Output of a DFT surrogate for possibly hypothetical materials:

Q: What does ML-r²SCAN+rVV10 give for a-Ta$_{0.65}$Pb$_{0.35}$O$_{1.975}$ (remark: a learned potential made the glass)?
A: The mass density ρ$_m$ is 8.0 g/cm³.

Task: estimate the ML-r²SCAN+rVV10 result for a-Hf$_{0.74}$Al$_{0.11}$Sr$_{0.1}$Zr$_{0.05}$O$_{1.845}$ (remark: a learned potential made the glass).
Answer: mass density ρ$_m$ 8.2 g/cm³

Task: estimate the ML-r2SCAN result for a-Cu$_{0.4}$Al$_{0.14}$Si$_{0.29}$P$_{0.17}$ (remark: a learned potential made the glass).
Answer: mass density ρ$_m$ 4.6 g/cm³

Q: What does ML-r2SCAN give for amorphous Ta55Y45 (remark: a learned potential made the glass)?
A: The mass density ρ$_m$ is 9.6 g/cm³.

Q: What does ML-r2SCAN give for amorphous Cu36Zr48Mo16 (remark: a learned potential made the glass)?
A: The mass density ρ$_m$ is 7.7 g/cm³.

Q: What does ML-r2SCAN give for amorphous W54Mn46 (remark: a learned potential made the glass)?
A: The mass density ρ$_m$ is 14.2 g/cm³.

Q: What does ML-r2SCAN give for Co$_{0.5}$Ni$_{0.33}$B$_{0.07}$P$_{0.1}$ metallic glass (remark: a learned potential made the glass)?
A: The mass density ρ$_m$ is 8.3 g/cm³.

Task: estimate the ML-r²SCAN+rVV10 result for a-In$_{0.52}$Zn$_{0.18}$Mg$_{0.17}$B$_{0.13}$O$_{1.325}$ (remark: a learned potential made the glass).
Answer: mass density ρ$_m$ 5.7 g/cm³

Q: What does ML-r2SCAN give for Co$_{0.66}$Cr$_{0.19}$Hf$_{0.15}$ metallic glass (remark: a learned potential made the glass)?
A: The mass density ρ$_m$ is 9.8 g/cm³.

Q: What does ML-r2SCAN give for Ti$_{0.81}$Co$_{0.13}$Ni$_{0.06}$ metallic glass (remark: a learned potential made the glass)?
A: The mass density ρ$_m$ is 5.3 g/cm³.

Q: What does ML-r2SCAN give for Fe$_{0.48}$W$_{0.23}$Zr$_{0.12}$B$_{0.17}$ metallic glass (remark: a learned potential made the glass)?
A: The mass density ρ$_m$ is 10.5 g/cm³.

Task: estimate the ML-r²SCAN+rVV10 result for amorphous Zr59Si27Sr14 oxide (remark: a learned potential made the glass).
Answer: mass density ρ$_m$ 4.5 g/cm³